Approximate values from a learned model for known or invented materials:

Within ML-r2SCAN meta-GGA, Zr6PdCu5 in Cmmm, #65 is found to have a spin polarisation at the Fermi level of 3 %.
Within ML-r2SCAN meta-GGA, Hf3Mg6Al4Ge2 in P-3m1, #164 is found to have a cohesive energy of 3.66 eV/atom.
Within ML-r2SCAN meta-GGA, ScMgPdAl in F-43m, #216 is found to have an ε2 at 0.75 eV excluding the intraband (Drude) term of 29.3.
Within ML-r2SCAN meta-GGA, Na3Li2Ti5V5Te20 in Pca21, #29 is found to have a max. atomic moment of 2.13 μ_B.
HfCu3Si2 in C2/m, #12 was studied in ML-r2SCAN meta-GGA, where its Young's modulus E equals 181 GPa.
PaNb3Ga2W2 in P-4m2, #115 was studied in ML-r2SCAN meta-GGA, where its lowest plasmon frequency equals 18.8 eV.
Within ML-r2SCAN meta-GGA, CaSc14Y in Amm2, #38 is found to have a cohesive energy of 3.86 eV/atom.
Within ML-r2SCAN+rVV10 and r2SCAN, Rb4SnS4 in P-43n, #218 is found to have a largest energy harvesting figure of merit e31,f²/ε of 0.98 GPa.
Nb2ZnCu2Pt2 in P4/mmm, #123 was studied in ML-r2SCAN meta-GGA, where its ε2 at 2 eV excluding the intraband (Drude) term equals 25.1.
Within ML-r2SCAN meta-GGA, RuVO2(AsO4) in P21/c, #14 is found to have a C44 of 82.2 GPa.
Ra2SrHf2O7 in I4/mmm, #139 was studied in ML-r2SCAN meta-GGA, where its predicted lowest direct energy gap with spin–orbit effects equals 4.26 eV.
K5Ra3F12 in P-62m, #189 was studied in ML-r2SCAN meta-GGA, where its F_vib including zero-point energy at 200 K equals 4.8 meV/atom.